1. Hg4EuO(BO3)3 (space group Cm): ML-DFT (r2SCAN) m_e* along c 19.0 mₑ
2. Ca2AsN3 (space group Cmc2_1): ML-DFT (r2SCAN) m_e* along c 0.43 mₑ
3. Sr2BiHg2GaO7 (space group Ima2): ML-DFT (r2SCAN) m_e* along c 0.52 mₑ
4. CuBe3GaO5 (space group R3m): ML-DFT (r2SCAN) m_e* along c 0.74 mₑ
5. CuHfF6 (space group I4/mmm): ML-r²SCAN+U+rVV10 m_e* along c 3.3 mₑ
6. Sc3Bi2As2Au3Se9 (space group Pca2_1): ML-r²SCAN+rVV10 m_e* along c 0.57 mₑ
7. FrKLi4P2 (space group I-4m2): ML-r²SCAN+rVV10 m_e* along c 0.283 mₑ
8. Ba3La3As4P2 (space group P2_1): ML-r²SCAN+rVV10 m_e* along c 1.02 mₑ
9. AlInOSe2 (space group P4/nmm): ML-DFT (r2SCAN) m_e* along c 1.66 mₑ
10. Ba(H2S)(SH)2 (space group Pmc21): ML-r²SCAN+rVV10 m_e* along c 0.87 mₑ
11. CsLiS (space group Cmcm): ML-r²SCAN+rVV10 m_e* along c 0.43 mₑ
12. C2H2CdIN3S (space group Pbcn): ML-r²SCAN+rVV10 m_e* along c 3.2 mₑ